Task: estimate the ML-r2SCAN meta-GGA result for a neutral oxygen vacancy defect (Vac_O) in NiTcSb₂O₆ (C2/c, No. 15) (O-rich conditions).
Answer: E_f 3.64 eV

Task: estimate the ML-r²SCAN+U result for a neutral Zn vacancy in ZnFeP2O7 (P-1) (Zn-rich).
Answer: E_f 3.40 eV

Q: What does ML-r2SCAN meta-GGA give for a neutral hafnium vacancy defect (Vac_Hf) in HfFeC₂ (Amm2, No. 38) (Hf-rich conditions)?
A: The E_f is 5.09 eV.

Task: estimate the ML-r2SCAN meta-GGA result for a neutral oxygen vacancy defect (Vac_O) in ScMoO₄ (Pbcn, No. 60) (O-rich conditions).
Answer: E_f 5.08 eV

Q: What does ML-r²SCAN+rVV10 give for a neutral selenium vacancy defect (Vac_Se) in AgHg₂SnSe₄ (I-42m, No. 121) (Se-rich conditions)?
A: The E_f is 0.98 eV.

Task: estimate the ML-r2SCAN meta-GGA result for a neutral gold vacancy defect (Vac_Au) in Sm₂Er₅Au₅ (Pmmm, No. 47) (Au-rich conditions).
Answer: E_f 2.24 eV

Q: What does ML-r2SCAN meta-GGA give for a neutral aluminum vacancy defect (Vac_Al) in CoGaAl₂ (C2/m, No. 12) (Al-rich conditions)?
A: The E_f is 1.61 eV.

Q: What does ML-r2SCAN meta-GGA give for a neutral N vacancy in ZrTi4N (C2/c) (N-rich)?
A: The E_f is 4.44 eV.

Q: What does ML-r²SCAN+U give for a neutral sulfur vacancy defect (Vac_S) in Sr₂Bi₆S₁₃ (C2/m, No. 12) (S-rich conditions)?
A: The E_f is 0.24 eV.

Task: estimate the ML-r2SCAN meta-GGA result for a neutral Ir vacancy in RhIrZnGa (F-43m) (Ir-rich).
Answer: E_f 0.77 eV

Q: What does ML-r2SCAN meta-GGA give for a neutral Se vacancy in Hg4SeS3 (P6/mmm) (Se-rich)?
A: The E_f is 1.07 eV.

Q: What does ML-r2SCAN meta-GGA give for a neutral silicon vacancy defect (Vac_Si) in Al₂In₃Si₃ (P3₁12, No. 151) (Si-rich conditions)?
A: The E_f is 0.58 eV.